Learned estimates of DFT results for materials that may not exist (not simulated directly)

## CaMnRh (Cmme)
ML-r2SCAN meta-GGA results
formation energy from the elements: -0.36 eV per atom

## melt-quenched amorphous Si$_{16}$Te$_{63}$Se$_{6}$S$_{15}$ (at.%)
an ML model of a learned potential results
density: 4.49 g/cm3

## Li2CoGaF8 (Cmmm)
ML-r2SCAN+U+rVV10 results
incompressibility: 79 GPa

## La$_{3}$Zr$_{2}$Fe$_{7}$P$_{10}$ (Pmm2), (012) surface
ML-r2SCAN meta-GGA results
specific surface energy: 1.19 J/m^2

## GeS$_{2}$ (I$\bar{4}$2d), substitutional Sb on the Ge site
ML-r2SCAN with HSE06 band edges results
remark: further charges may be stable
(0/-) acceptor level above the valence band: 1.94 eV

## CsHoSiO$_{4}$ (P$\bar{1}$)
ML-r2SCAN+rVV10 results
remark: without LO-TO splitting
highest-frequency Γ mode without LO–TO splitting: 1009 cm⁻¹

## InP$_{0.6875}$As$_{0.3125}$/AlP$_{0.6875}$As$_{0.3125}$ on InP(110)
ML-HSE06 + spin-orbit coupling results
remark: this method failed a lab check
barrier height for electrons going from InAs$_{0.3125}$P$_{0.6875}$ to AlAs$_{0.3125}$P$_{0.6875}$: 0.22 eV

## LiCl(001) with a Sb(0001) overlayer
ML-r2SCAN+rVV10 with HSE06 band edges results
electron injection barrier: 4.22 eV

## In$_{0.0625}$Al$_{0.9375}$As$_{0.3125}$Sb$_{0.6875}$/AlAs on AlSb(110)
ML-HSE06 + spin-orbit coupling results
remark: this method failed a lab check
barrier height for holes going from In$_{0.0625}$Al$_{0.9375}$As$_{0.3125}$Sb$_{0.6875}$ to AlAs: 0.33 eV

## Mo2FeAsO6 (R3), at 300 K
ML-r2SCAN+U results
isotopically pure κ$_{ph}$: 4.8 W/m·K

## PbSb$_{2}$F$_{2}$ (P$\bar{3}$m1)
ML-HSEsol results
static k value: 32.4

## MgCd3Te4 (Amm2), Li on Mg's site
ML-r2SCAN+rVV10 with HSE06 band edges results
remark: further charges may be stable
(0/-) acceptor level above the valence band: 0.09 eV

## MoSi$_{2}$(110)/ML PdS$_{2}$ junction
ML-r2SCAN+rVV10 results
ideal work of separation (unrelaxed): 1.56 J/m^2

## Ge$_{3}$SSe$_{2}$ (P3m1)
ML-r2SCAN and r2SCAN+rVV10 results
static k value: 54.4

## LiSr$_{2}$BiS (P2$_{1}$/m)
ML-r2SCAN meta-GGA results
predicted energy gap: 1.15 eV

## KCrO$_{3}$(OH) (P2$_{1}$2$_{1}$2$_{1}$)
ML-r2SCAN meta-GGA results
modulus of rigidity (G): 10.7 GPa